Estimates, from a fitted model

For each compound: ML-estimated formation enthalpy [eV/at.]; ML-estimated volume per atom [Å³ per atom]; ML-estimated bulk modulus [GPa]
Ga4C3, 0.16 12.7 141
Sr3Ge2S7, -1.5 25 41.5
Mn7GeS12, -0.79 19.4 60
AuCu3Se2, -0.16 17.6 75
Ni16Sn7Mg6, -0.32 14.6 122
MoTbK2Cl9, -1.9 27 16.3
rubidium trichloromanganate, -1.9 27 24.1
Co2La, -0.10 16.9 95
Tm0.96Te0.9Se0.1, -1.6 28 68
Bi2ScCe2, -0.9 31 58
Sn4La4S13, -1.5 23 62
HfZn12, -0.16 15.2 92
gallium(III) molybdate, -2.0 15.3 35.8
Nb2S, -0.75 17.2 164
AuMn2CsI8, -0.73 40 13.3
Fe(YSe2)2, -1.6 26 61
CaNaN, -0.53 16.9 66
Eu4Dy2O9, -3.6 15.3 133
samarium oxide fluoride, -4.2 14.2 131
CaSr3SiO2, -1.9 23 56
Mo4O7 (No. 2), -2.0 10.9 226
BiKF4, -2.6 16.1 42.3
Ga0.1Y0.9H1.9, -0.73 11.8 79
NbNi2, -0.23 13.1 202